# Learned estimates of DFT results for materials that may not exist (not calculations)

Within ML-r2SCAN+rVV10, the Lu4AlO3(0001) surface in P6_3/mmc is found to have a work function of 4.0 eV.